Properties predicted by machine learning for known or invented materials (not calculations):

Task: estimate the ML-r2SCAN+rVV10 result for Be3S2Te (Fdd2, orthorhombic).
Answer: inverse volume compressibility 77 GPa

Task: estimate the ML-r2SCAN meta-GGA result for FeNa3Pb2S4Se3 (P2_12_12, orthorhombic).
Answer: inverse volume compressibility 27 GPa